Properties predicted by machine learning for materials that may not exist (not first-principles results)

Within ML-DFT (r2SCAN), AlLaO3 [R-3c, #167] is found to have an orientation-averaged linear expansion coefficient α(300 K) of 8 ppm/°C.
Within ML-r2SCAN+rVV10, V2Bi4NaCsO12 [P1, #1] is found to have a G-modulus of 22 GPa.
Ge8H10FeO4 [Fdd2, #43] was studied in ML-r2SCAN+rVV10 (remark: without LO-TO splitting), where its maximum zone-center phonon frequency (no LO-TO splitting) equals 2608 cm^-1.
Within ML-r2SCAN+U, Ce2K2TeS3O16 [R3m, #160] is found to have an effective mass of electrons of 37 mₑ.
Within ML-DFT (r2SCAN), a (10-13)-oriented VHoB4 surface [P6/mmm, #191] is found to have a surface energy σ of 2.7 J/m^2.
Ga5InMn2PaSc2 [I4/mmm, #139] was studied in ML-DFT (r2SCAN), where its incompressibility equals 85 GPa.
Within ML-r2SCAN+rVV10 with HSE06 band edges, LiZnN(100) on a MgTi2O5(110) substrate is found to have a band offset VBM(LiZnN) − VBM(MgTi2O5) of 3.1 eV.
Within ML-hybrid DFT (HSE06), CeSi2O6 [C2/c, #15] (remark: without LO-TO splitting) is found to have a maximum zone-center phonon frequency (no LO-TO splitting) of 1114 cm^-1.
Within ML-hybrid DFT (HSE06), Cu3Sr3As4O16 [P2_1/c, #14] is found to have a predicted band gap of 4.0 eV.
Within ML-RPBE, a (1 2 1)-oriented InCaN surface [Pmma, #51] is found to have a DFT-RPBE adsorption energy E_ads of C of 3.1 eV.
Within ML-r2SCAN+rVV10, P-3m1 AgScSe2(10-10) on Pm-3m SrMg(111) (remark: this method failed a lab check) is found to have an ideal work of separation (W_sep) of 1.7 J/m^2.
In–H glass (53 at.% In and 47 at.% H, density 1.923 g/cm³) was studied in ML-r2SCAN+rVV10 (remark: a learned potential made the glass), where its formation energy relative to the pure elements equals 0.0 eV/atom.
Within ML-r2SCAN+rVV10, the hexagonal NbN(10-12)/hexagonal NbN(10-10) interface (remark: this method failed a lab check) is found to have an ideal work of separation (W_sep) of 3.9 J/m^2.
Within ML-DFT (r2SCAN), a (2 1 1)-oriented Rh2Pt6Gd3 surface [Im-3m, #229] is found to have a surface energy σ of 1.8 J/m^2.
The (103) surface of BaHf2O2 [I4/mmm] was studied in ML-DFT (r2SCAN), where its surface energy σ equals 1.0 J/m^2.
Within ML-DFT (r2SCAN), SbCo4Au6 [I-42m] is found to have an unscreened plasma frequency of 3.4 eV.
Pd3Cu4In2Ta8Mg [Cmm2, #35] was studied in ML-DFT (r2SCAN), where its incompressibility equals 164 GPa.
Within an ML model of a dielectric-dependent hybrid+SOC, the interface of β-Al1.25In0.25Ga0.5O3 with β-Ga1.5Al0.5O3, strained to β-AlGaO3 (010) (remark: this method failed a lab check) is found to have a band offset CBM(β-Al0.5Ga1.5O3) − CBM(β-Al1.25In0.25Ga0.5O3) of -0.2 eV.
the LaRh2(111)/RbH(100) interface was studied in ML-r2SCAN+rVV10 (remark: this method failed a lab check), where its ideal work of separation (W_sep) equals 1.0 J/m^2.
Within ML-r2SCAN+rVV10, Si–N–O–H glass (79 at.% Si, 7 at.% N, 7 at.% O and 7 at.% H, density 1.530 g/cm³) (remark: a learned potential made the glass) is found to have a modulus of elasticity of 46 GPa.
amorphous SiO2/HfO2 with a mixed-oxide dipole layer (75% Mo, 25% Tc) was studied in ML-DFT (r2SCAN) (remark: a learned potential made the glass; this method failed a lab check; the HfO2 is largely crystalline), where its threshold voltage shift equals -0.23 V.
Within ML-DFT (r2SCAN), HgMoAs3Pt12Au [I4mm, #107] is found to have an unscreened plasma frequency of 3.5 eV.
Ta2NiO6 [R3, #146] was studied in ML-HSE06, on the structure from r2SCANh, where its high-frequency dielectric constant (HSE06) equals 4.8.
RuGaCa2O6 [P2_1/c, #14] was studied in ML-DFT (r2SCAN), where its effective mass of electrons equals 2.3 mₑ.